Estimates, from a fitted model

# ML-estimated mean atomic volume [Å³/atom]; ML-estimated Debye temperature θ_D [K]; ML-estimated formation enthalpy [eV/atom]; ML-estimated highest optical phonon frequency [meV]
Ga3H10PtN2Cl2 [Pbcm]: 12.97 220 -0.46 322
SrFeNiF7: 13.15 370 -2.94 74.6
CdCs₂O₂: 24.0 170 -1.34 56.3
BiCa₂PO₆: 13.91 370 -2.72 124
V₃AlH₂O₁₀ [P2₁/c, monoclinic]: 11.96 470 -2.28 232
KNa₅Ge₂O₇: 14.38 400 -2.04 98.5
BiCu₄Lu: 16.41 230 -0.26 27.9
Rb2BaCr10SeS16: 19.41 320 -1.09 49.8
CaKPSe₂O₆: 15.78 310 -2.04 124
Gd1.8La0.2Ge2O7: 13.32 400 -2.89 105
Er₂CsAsS₇ [C2/c, monoclinic]: 25.7 220 -1.36 56.4
ordered ScBiSe₂.₅S₀.₅: 25.5 210 -1.11 34.9
La₃Ge₂Cl₃S₇: 24.8 260 -1.78 52.0
SrSi₂O₅Rb₄H₆: 16.20 260 -1.50 292
LaAlPt₀.₁₅Ge₀.₈₅ [I4₁md, tetragonal]: 23.3 330 -0.82 43.7
CrCs₃C₆N₆: 22.1 180 -0.22 263